Surrogate-model predictions

| Crystal | Functional | Remark | Interfacial work of separation [J/m2] |
|---|---|---|---|
| tetragonal InBi(102) on a cubic ScAl₃(111) substrate | ML-predicted r2SCAN+rVV10 | - | 1.05 |
| orthorhombic BaMgF₄(010) on a tetragonal ZnSnP₂(110) substrate | ML-predicted r2SCAN+rVV10 | - | 0.58 |
| tetragonal ZnF₂(100) on a tetragonal PrOI(001) substrate | ML-predicted r2SCAN+rVV10 | - | 0.27 |
| Fm-3m LiF(100) on C2/m Ca3V2O8(100) | ML-predicted r2SCAN+rVV10 | - | 0.54 |
| cubic K₂Te(111) on a cubic BAs(111)B substrate | ML-predicted r2SCAN+rVV10 | - | 0.38 |
| monoclinic NbTe₂(201̄) on a cubic ScRh₃(111) substrate | ML-predicted r2SCAN+rVV10 | - | 1.91 |
| orthorhombic SiSe₂(100) on a monoclinic ScAl₃N₄(010) [wurtzite (11-20)] substrate | ML-predicted r2SCAN+rVV10 | - | 0.41 |
| cubic NiAl(110) on a trigonal Li₂ZrF₆(101̄1) substrate | ML-predicted r2SCAN+rVV10 | this method failed a lab check: work of separation | 0.27 |
| tetragonal FePt(100) on a cubic LaN(100) substrate | ML-predicted r2SCAN+rVV10 | this method failed a lab check: work of separation | 2.97 |
| hexagonal HfB₂(101̄1) on a hexagonal Ru(101̄0) substrate | ML-predicted r2SCAN+rVV10 | - | 4.69 |
| R-3m Pt2Te3(0001) on Im-3m Nb(111) | ML-predicted r2SCAN+rVV10 | - | 1.99 |
| orthorhombic Cu₃Al(100) on a cubic Ca(111) substrate | ML-predicted r2SCAN+rVV10 | - | 2.12 |